According to ML-HSE, K4Hf4MgO12 (space group P1) has an estimated energy band gap of 4.10 eV. At the ML-r²SCAN level, the (100) surface of LaAgIn3 (space group I4mm) shows a surface energy σ of 0.78 J/m^2.